Predictions of a model fitted to DFT (not calculations):

[an ML model of a dielectric-dependent hybrid + SOC] interface of Ba₀.₅Ca₀.₅Zr₀.₇₅Sn₀.₂₅O₃ with K₀.₅Ag₀.₅Ta₀.₇₅Sb₀.₂₅O₃, coherently strained to (001)-oriented CaTiO₃ (remark: this method failed a lab check): valence band offset ΔEv (positive if lower in K₀.₅Ag₀.₅Ta₀.₇₅Sb₀.₂₅O₃) = -0.5 eV
[ML-hybrid DFT (HSE06)] HfMgN₃Sc [P2₁, No. 4]: predicted band gap Eg = 2.0 eV
[ML-r2SCAN+rVV10] CoSi₂(111) on a CuInSe₂(110) substrate (remark: this method failed a lab check): work of separation = 1.2 J/m2
[ML-DFT (r2SCAN)] manganese dioxide [C2, No. 5], (60-1) slab: E_surf = 1.1 J/m2
[ML-r2SCAN+D3] SrS2 [Pa-3]: shear modulus μ = 11 GPa
[ML-DFT (r2SCAN)] AcAsOZn [P4/nmm, No. 129], (102) slab: VBM depth below vacuum = 3.5 eV
[ML-DFT (PBEsol)] NbFeNi14 [P4/mmm]: electrical resistivity at 300 K = 19 micro-ohm cm
[ML-DFT (r2SCAN)] C₄Hf₂ScTa [P2/m, No. 10]: E_form = -1.0 eV/atom